Surrogate-model predictions for real and hypothetical materials (not simulated directly)

Compound	Space group	System	Method	Lattice part of the thermal conductivity along c [W/m·K]
TiPrLiO4	P4/nmm	at 300 K	ML-r2SCAN	3.7
RaLaCdZr2Si3O13H	P2_1/m	at 300 K	ML-r2SCAN	1.61